Crystal & Space group & Theory & Isochoric specific heat at 298 K [J/(g K)] \\
\hline
ZrBeAl3Ga3N8 & Cm & ML-r2SCAN & 0.529 \\
Nb2HgBa3O9 & P-3m1, trigonal & ML-r2SCAN+U & 0.329 \\
Cs4SO5 & C2/c, monoclinic & ML-r2SCAN & 0.312 \\
Co2O3F & Cmcm & ML-r2SCAN+U & 0.584 \\
Sn3MoO8 & Immm, orthorhombic & ML-r2SCAN & 0.386 \\
Ca3SnSe4 & P4/mmm & ML-r2SCAN+rVV10 & 0.346 \\
CoV4LuO12 & Pnma, orthorhombic & ML-r2SCAN+U & 0.520 \\
AgZr2MgCl3F8 & P3, trigonal & ML-r2SCAN+rVV10 & 0.562 \\
GeCl2O6 & R3, rhombohedral & ML-r2SCAN+rVV10 & 0.648 \\
Cd5Si2Ge3P4N6 & Amm2, orthorhombic & ML-r2SCAN & 0.371 \\
CoTi3O8 & R-3m & ML-r2SCAN+U+rVV10 & 0.653 \\
ScPdSn & F-43m & ML-r2SCAN & 0.263 \\
CrCd2Te4 & I-42m, tetragonal & ML-r2SCAN+rVV10 & 0.215 \\
Sr3VO8As & R3, rhombohedral & ML-r2SCAN & 0.487 \\
Zn7Cd2Hg3Te9S3 & P21 & ML-r2SCAN & 0.227 \\
BiMnO5As & P-1, triclinic & ML-r2SCAN+U & 0.367 \\
Sb2Pt3Se4S18 & Cc & ML-r2SCAN+rVV10 & 0.348 \\
GaPO4 & Pna21 & ML-r2SCAN+U & 0.581 \\
In5B3 & I4/mcm & ML-r2SCAN & 0.281 \\
PdBrCl & P-1, triclinic & ML-r2SCAN+rVV10 & 0.315 \\
In3O3As & R-3m, rhombohedral & ML-r2SCAN & 0.322 \\
Bi14Pr7B2Br7O31 & C2/c, monoclinic & ML-r2SCAN & 0.253 \\
Pt2O5Se & Ibam, orthorhombic & ML-r2SCAN+rVV10 & 0.272 \\
SnPo & Pnma, orthorhombic & ML-r2SCAN+rVV10 & 0.151 \\